Surrogate-model predictions

Im3̄m Li (110)/P6̄m2 WC (101̄1) interface
functional: ML-predicted r²SCAN+rVV10
interface separation energy: 2.14 J/m2

Cmcm YSi (010)/R3̄m Sb (011̄5) interface
functional: ML-predicted r²SCAN+rVV10
interface separation energy: 1.55 J/m2

P3̄m1 MgBr₂ (0001)/Cc Ga₂Se₃ (010) interface
functional: ML-predicted r²SCAN+rVV10
interface separation energy: 0.16 J/m2

I4/m Ti5Te4(100) on P6/mmm BaAg5(0001)
functional: ML-predicted r²SCAN+rVV10
interface separation energy: 0.72 J/m2

Cmcm SrSn(001) on Pnma SrCaSi(001)
functional: ML-predicted r²SCAN+rVV10
remark: this method failed a lab check: work of separation
interface separation energy: 0.92 J/m2

C2/m BiSe₂ (101̄)/R3̄c GaF₃ (112̄0) interface
functional: ML-predicted r²SCAN+rVV10
interface separation energy: 0.57 J/m2

I41/amd Sn(110) on Pm-3m SrHg(111)
functional: ML-predicted r²SCAN+rVV10
interface separation energy: 1.65 J/m2

Fm3̄m Au (111)/P6₃/mmc MgMoN₂ (0001) interface
functional: ML-predicted r²SCAN+rVV10
remark: this method failed a lab check: work of separation
interface separation energy: 2.4 J/m2

Pm-3m HoTl(100) on R-3m B6O(01-12)
functional: ML-predicted r²SCAN+rVV10
remark: this method failed a lab check: work of separation
interface separation energy: 3.85 J/m2

Hf (0001)/NbC (110) (rock salt type) interface
functional: ML-predicted r²SCAN+rVV10
remark: this method has passed no lab check, and failed one on pairs that react
work of interfacial separation per unit area: 4.96 J/m2

P-6m2 MoC(10-11) on Fm-3m Au(100)
functional: ML-predicted r²SCAN+rVV10
interface separation energy: 2.95 J/m2

Fd3̄m LuIr₂ (110)/P2/c InTaO₄ (110) interface
functional: ML-predicted r²SCAN+rVV10
remark: this method failed a lab check: work of separation
interface separation energy: 2.71 J/m2